Surrogate-model predictions

| crystal | theory | remark | work of separation W_sep [J m⁻²] |
|---|---|---|---|
| I4/mcm Mo2B(101) on Immm Ti3B4(001) | ML-predicted r²SCAN+rVV10 | - | 4 |
| Pm-3m LaSn3(110)/Amm2 BaTiO3(010) interface | ML-predicted r²SCAN+rVV10 | this method failed a lab check: work of separation | 1.23 |
| Pm-3m ScPt(110)/P6/mmm SrPd5(0001) interface | ML-predicted r²SCAN+rVV10 | - | 3.71 |
| Pm-3m LaZn(110)/C2/m CuAl(11-2) interface | ML-predicted r²SCAN+rVV10 | - | 2.37 |